Compound  Method  Remark  Result
interface of Ga₀.₇₅In₀.₂₅As with In₀.₅Al₀.₅As₀.₈₇₅P₀.₁₂₅, strained to GaSb (001)  ML-HSE06+SOC  this method failed a lab check  VBO (In₀.₂₅Ga₀.₇₅As relative to In₀.₅Al₀.₅As₀.₈₇₅P₀.₁₂₅) 0.38 eV
interface of Ge with In₀.₁₂₅Al₀.₀₆₂₅Ga₀.₈₁₂₅As₀.₁₈₇₅P₀.₈₁₂₅, strained to In₀.₂₇₇Al₀.₇₂₃As (110)  ML-HSE06+SOC  this method failed a lab check  VBO (Ge relative to In₀.₁₂₅Al₀.₀₆₂₅Ga₀.₈₁₂₅As₀.₁₈₇₅P₀.₈₁₂₅) 0.84 eV